I4/mcm CuAl2(211) on R-3m GeSb2Te4(0001) by ML-r2SCAN+rVV10 (remark: this method failed a lab check) -> work per unit area to separate the interface into two free surfaces 0.66 J m-2
GaGeAsS in P-6m2 by ML-DD-r2SCANH with spin-orbit coupling -> estimated band gap 1.42 eV
melt-quenched amorphous As24Te20Se56 by ML-r2SCAN+rVV10 (remark: a learned potential made the glass) -> energy of formation from the elements 0.03 eV atom⁻¹
BiZnZr2Hf2 in P4/mcc by ML-DFT (r2SCAN) -> estimated band gap 0.00 eV
rhombohedral Bi2Se3(0001) with a trigonal BaMg2Sb2(10-11) overlayer by ML-r2SCAN+rVV10 (remark: this method failed a lab check) -> work per unit area to separate the interface into two free surfaces 0.41 J m-2
KAgZrSeS2 in P21/m by ML-DFT (r2SCAN) -> hole effective mass 0.74 m_0
CsNaTe in Pnma by ML-r2SCAN+rVV10 -> formation energy -1.24 eV atom⁻¹
ScK3Cs6Sb4 in P63/mmc by ML-r2SCAN+rVV10 (remark: without LO-TO splitting) -> ω_max(Γ) 220 cm-1
amorphous Si76Y13Zn11 oxynitride with 5% N by ML-r2SCAN+rVV10 (remark: a learned potential made the glass) -> Young's modulus 77 GPa
Na2HAsO3·5H2O in Pmn21 by ML-hybrid DFT (HSE06) -> high-frequency dielectric constant 2.17
Ba3Te8WCl5O3 in P21 by ML-hybrid DFT (HSE06) -> estimated band gap 1.05 eV
SnCu2BaTe4 in I222 by ML-DFT (r2SCAN) -> formation energy -0.61 eV atom⁻¹